Neither calculated nor measured, every value below is a machine-learned model's estimate of what the named method would find. Some random noise has been added.

For the E$_{bind}$ (positive if bound) for neutral pair from neutral constituents of the Cd$_{Ge}$-Ba$_{Si}$ associate in zinc-blende Si$_{0.5}$Ge$_{0.5}$ (ordered mixed crystal), ML-predicted HSE06 yields about 1.8 eV.
Within the ML-predicted HSE06 approximation, the binding energy of the complex (neutral pair from neutral constituents, energy released on pairing) for the (Mo_Ge + Bᵢ) complex in α-Ge takes the value 2.3 eV.
Within the ML-predicted HSE06 approximation, the pairing energy (> 0 is attractive) for neutral defects for Be on Si's site next to Be on Si's site in diamond cubic Si (Fd-3m) takes the value 1.06 eV.
For a system consisting of the O–Co complex (O_i–Co_i) in silicon-I, the ML-predicted HSE06 E_bind (energy cost of separating the pair) for neutral defects is 0.3 eV.
Next is Al on Si's site next to Co on Si's site in diamond cubic Si (Fd-3m), where ML-predicted HSE06 puts the binding energy (positive if they attract) (between neutral defects) at about 0.34 eV.
ML-predicted HSE06 Eb for neutral pair from neutral constituents (> 0 is attractive) for a complex of interstitial Pt and a substitutional Ta impurity (Pt_i–Ta_Si) in elemental silicon: 2.5 eV.
The entry for interstitial molybdenum added to a dopant-vacancy complex of composition Al2V in diamond cubic Si (Fd-3m) records the ML-predicted HSE06 trapping energy (energy released when the neutral cluster binds one more neutral interstitial) as 2.7 eV.
Turning to the defect in germanium made by adding an extra hydrogen atom between lattice sites to the vacancy-dopant cluster InV, the ML-predicted HSE06 sequential binding energy (energy with which the preformed neutral cluster holds one further neutral interstitial) amounts to about 1.8 eV.
ML-predicted HSE06 | a complex of one vacancy and one Te and two S on adjoining lattice sites in diamond-cubic germanium (remark: all defects neutral) | total cluster binding energy | 6.9 eV
In ML-predicted HSE06, the cumulative binding energy associated with a vacancy with one Te and three Mg on neighbouring lattice sites in Ge (remark: all defects neutral) is 5.35 eV.
What does ML-predicted HSE06 give for the sequential binding energy (energy with which the preformed neutral cluster holds one further neutral interstitial) of diamond cubic Si (Fd-3m, no. 227) containing interstitial chlorine attached to the vacancy-dopant cluster Te4V? 0.79 eV.
If you need the binding energy (positive if they attract) (between neutral defects) for a H–Ni defect pair (H_Si–Ni_Si) in diamond cubic Si (Fd3̄m), ML-predicted HSE06 gives 1.3 eV.
Applied to a vacant site bordered by one N and two C in substitutional positions in α-Ge, ML-predicted HSE06 gives the total binding energy (energy released on assembling the neutral cluster from isolated neutral defects) as 2.29 eV.
The table lists the ML-predicted HSE06 E_bind for neutral pair from neutral constituents (positive = bound) for C on Ge's site next to Cu on Si's site in zinc-blende SiGe (F-43m, an ordered alloy) as 0.7 eV.
Next is interstitial iron bound to the C3V cluster in Si (silicon), where ML-predicted HSE06 puts the attachment energy (one extra neutral interstitial joining a neutral cluster, positive if bound) at 2.6 eV.
This section concerns a selenium–niobium defect pair (Se_Si–Nb_i) in zinc-blende Si0.5Ge0.5 (long-range-ordered alloy), whose binding energy (positive if they attract) (between neutral defects) in ML-predicted HSE06 is 1.0 eV.
Within ML-predicted HSE06, the association energy (neutral pair from neutral constituents, positive = bound) for Co on Ge's site next to Y on Si's site in zinc-blende SiGe (F-43m, an ordered alloy) comes to about 1.77 eV.
Estimated pairing energy (neutral pair from neutral constituents, energy cost of separating the pair) for Co on Si's site next to Pt on Si's site in diamond cubic Si (Fd-3m) (ML-predicted HSE06): 0.4 eV.
